Ba₂Mg₂InHgF₁₄ [P2₁/c, no. 14]; ML-r2SCAN meta-GGA; static ε_r: 9.8
Ba4ZrSb4 [P-1]; ML-r2SCAN meta-GGA; static ε_r: 16.5
Ba2La2ErS4F5 [Pm]; ML-r2SCAN meta-GGA; static ε_r: 14.7
Bi2CdTiO6 [R3]; ML-HSE06 hybrid DFT; static ε_r: 40.3
Na₂LiIrSeS₂ [P-4m2, no. 115]; ML-r2SCAN meta-GGA; static ε_r: 12.9
CsSiN₃ [P-1, no. 2]; ML-HSE06 hybrid DFT; static ε_r: 7.7
Sr₂ZnSiS₅ [Cmc2₁, no. 36]; ML-r2SCAN meta-GGA; static ε_r: 13.4
HfSi₄O₁₀ [I-43m, no. 217]; ML-r²SCANh; static ε_r: 4.34
MnSiTeS [R3m, no. 160]; ML-r²SCANh; static ε_r: 10.1
Ca₂GaRhO₅ [P2/m, no. 10]; ML-r2SCAN meta-GGA; static ε_r: 13.9
PdAlF6 [I4/mcm]; ML-r²SCAN and HSE06; static ε_r: 5.49
Sc₄Al₂SiO₁₃ [Pc, no. 7]; ML-r2SCAN meta-GGA; static ε_r: 13.6
Ba3Lu4O9 [R3]; ML-r2SCAN meta-GGA; static ε_r: 28.2
MgNi₂O₃ [Immm, no. 71]; ML-r²SCAN+U, with HSE06's ε∞; static ε_r: 10.7
Rb₂BiInS₄ [C2/m, no. 12]; ML-r2SCAN meta-GGA; static ε_r: 25.6
HfZr3Cu2O10 [F-43m]; ML-r²SCAN+U, with HSE06's ε∞; static ε_r: 49.2
strontium thiocyanate (Sr(SCN)₂) [C2/c, no. 15]; ML-r2SCAN meta-GGA; static ε_r: 6.42
AsS₂ [P-1, no. 2]; ML-r²SCAN and r²SCAN+rVV10; static ε_r: 15.3
Tl₂AcMnO₆ [Cc, no. 9]; ML-r²SCAN0; static ε_r: 19.3
Rb₂PbZnF₆ [Fm-3m, no. 225]; ML-r2SCAN meta-GGA; static ε_r: 14.1
Ca₆Si₆Ge₃N₁₆ [R-3, no. 148]; ML-r2SCAN meta-GGA; static ε_r: 16.6
ordered SrLiIn₃Se₁.₅S₄.₅ [Cc, no. 9]; ML-r2SCAN meta-GGA; static ε_r: 12.4
PdTeI₂ [P-1, no. 2]; ML-r²SCAN and r²SCAN+rVV10; static ε_r: 33.3
Na₂HoH₃F₈ [P1, no. 1]; ML-r2SCAN meta-GGA; static ε_r: 7.6
Ge₁₈Si₅ [I-43m, no. 217]; ML-r2SCAN meta-GGA; static ε_r: 15.6
NiSn2F6 [C2/c]; ML-r²SCAN+U and HSE06; static ε_r: 13.4
SrBi₂O₆ [P-31m, no. 162]; ML-r²SCAN+rVV10; static ε_r: 10.8
BaVF₅ [C2/c, no. 15]; ML-r²SCAN+U and HSE06; static ε_r: 6.8
Tl7Ag7GeTe7SO25 [P-1]; ML-r2SCAN meta-GGA; static ε_r: 16.8
SnSb₂O₆ [C2/c, no. 15]; ML-r²SCANh; static ε_r: 21.2
CsCaInS₃ [Pnma, no. 62]; ML-r²SCAN+rVV10; static ε_r: 9.7
Pb₂NpTeO₈ [P2₁/c, no. 14]; ML-r²SCANh; static ε_r: 21.5